At the ML-r²SCAN level, tetragonal Hf2 Rh1 (I4/mmm) (remark: probably metallic, and in good metals electrons carry most of the heat) shows a minimum lattice thermal conductivity of 0.664 W/m·K.

At the ML-r²SCAN level, cubic In1 Pd1 Y4 (F-43m) (remark: probably metallic, and in good metals electrons carry most of the heat) shows a minimum lattice thermal conductivity of 0.510 W/m·K.

According to ML-r²SCAN, CaRhB2 (Cmcm) (remark: probably metallic, and in good metals electrons carry most of the heat) has a minimum lattice thermal conductivity of 1.33 W/m·K.

According to ML-r²SCAN, monoclinic Au2 Sb2 Sn2 Zn1 (C2/m) (remark: probably metallic, and in good metals electrons carry most of the heat) has a minimum lattice thermal conductivity of 0.419 W/m·K.

At the ML-r²SCAN level, PdYAu2In4 (Amm2) (remark: probably metallic, and in good metals electrons carry most of the heat) shows a minimum lattice thermal conductivity of 0.540 W/m·K.

According to ML-r²SCAN, tetragonal LaB₄ (lanthanum tetraboride) (P4/mbm) (remark: probably metallic, and in good metals electrons carry most of the heat) has a minimum lattice thermal conductivity of 2.18 W/m·K.

At the ML-r²SCAN level, orthorhombic Ir2 N1 Pb1 Pd2 Y3 (Pnma) (remark: probably metallic, and in good metals electrons carry most of the heat) shows a minimum lattice thermal conductivity of 0.640 W/m·K.

According to ML-r²SCAN, orthorhombic B4 Ba1 Re1 (Immm) (remark: probably metallic, and in good metals electrons carry most of the heat) has a minimum lattice thermal conductivity of 1.47 W/m·K.

According to ML-r²SCAN, tetragonal Ba1 Ge1 In2 Pd1 (I4mm) (remark: probably metallic, and in good metals electrons carry most of the heat) has a minimum lattice thermal conductivity of 0.503 W/m·K.

At the ML-r²SCAN level, GdOs2Sn2 (I4/mmm) (remark: probably metallic, and in good metals electrons carry most of the heat) shows a minimum lattice thermal conductivity of 0.568 W/m·K.

At the ML-r²SCAN level, cubic Fe3 O12 Pr4 Y1 (Im-3m) shows a minimum lattice thermal conductivity of 1.41 W/m·K.

At the ML-r²SCAN level, tetragonal Ca2 F6 Zn1 (P4₂/mnm) shows a minimum lattice thermal conductivity of 1.10 W/m·K.

According to ML-r²SCAN, cubic Ge3 La5 (Fm-3m) (remark: probably metallic, and in good metals electrons carry most of the heat) has a minimum lattice thermal conductivity of 0.430 W/m·K.

According to ML-r²SCAN, tetragonal Ba1 Cr4 (I4₁md) (remark: probably metallic, and in good metals electrons carry most of the heat) has a minimum lattice thermal conductivity of 0.592 W/m·K.

At the ML-r²SCAN level, BP3N6 (P21/c) shows a minimum lattice thermal conductivity of 2.98 W/m·K.

At the ML-r²SCAN+U+rVV10 level, Rb12Mg3ZnO10 (Ibam) shows a minimum lattice thermal conductivity of 0.603 W/m·K.

At the ML-r²SCAN level, tetragonal O16 Rh3 Ru1 Sr8 (I-4) (remark: probably metallic, and in good metals electrons carry most of the heat) shows a minimum lattice thermal conductivity of 1.22 W/m·K.

At the ML-r²SCAN level, monoclinic Au2 In1 Sc8 (C2/m) (remark: probably metallic, and in good metals electrons carry most of the heat) shows a minimum lattice thermal conductivity of 0.656 W/m·K.

According to ML-r²SCAN, cubic Ag1 Ca1 Pd1 Sr1 (F-43m) (remark: probably metallic, and in good metals electrons carry most of the heat) has a minimum lattice thermal conductivity of 0.459 W/m·K.

According to ML-r²SCAN, tetragonal Ir3 Mo4 Nb1 Ta2 V8 (I4/mmm) (remark: probably metallic, and in good metals electrons carry most of the heat) has a minimum lattice thermal conductivity of 1.12 W/m·K.

According to ML-r²SCAN, TlIrF7 (P21/c) has a minimum lattice thermal conductivity of 0.541 W/m·K.

According to ML-r²SCAN+U, tetragonal Cr1 O8 P2 Pt1 (I-42m) has a minimum lattice thermal conductivity of 1.51 W/m·K.

At the ML-r²SCAN level, orthorhombic Cd1 Ge2 In2 (Pmm2) (remark: probably metallic, and in good metals electrons carry most of the heat) shows a minimum lattice thermal conductivity of 0.473 W/m·K.

According to ML-r²SCAN+U, monoclinic Al1 O6 Sr2 V1 (P2₁/c) has a minimum lattice thermal conductivity of 1.90 W/m·K.

According to ML-r²SCAN, rhombohedral In10 Ni5 Rh2 Ru3 (R3m) (remark: probably metallic, and in good metals electrons carry most of the heat) has a minimum lattice thermal conductivity of 0.829 W/m·K.

According to ML-r²SCAN, Pd4CuAl3 (P4/mmm) (remark: probably metallic, and in good metals electrons carry most of the heat) has a minimum lattice thermal conductivity of 0.96 W/m·K.

At the ML-r²SCAN level, cubic C1 Ge1 Mn3 (Pm-3m) (remark: probably metallic, and in good metals electrons carry most of the heat) shows a minimum lattice thermal conductivity of 1.19 W/m·K.

According to ML-r²SCAN+rVV10, triclinic C₁₀H₈MnN₆O₄Cr₂ (P-1) has a minimum lattice thermal conductivity of 0.829 W/m·K.

At the ML-r²SCAN level, tetragonal Be2 Ce1 Ge2 (I4/mmm) (remark: probably metallic, and in good metals electrons carry most of the heat) shows a minimum lattice thermal conductivity of 0.94 W/m·K.

At the ML-r²SCAN level, orthorhombic Al2 Pd3 Sr1 (Cmcm) (remark: probably metallic, and in good metals electrons carry most of the heat) shows a minimum lattice thermal conductivity of 0.704 W/m·K.

According to ML-r²SCAN, K5Li15I4O24 (R-3c) has a minimum lattice thermal conductivity of 1.34 W/m·K.

At the ML-r²SCAN level, Ta6RuAu (Pm-3) (remark: probably metallic, and in good metals electrons carry most of the heat) shows a minimum lattice thermal conductivity of 0.830 W/m·K.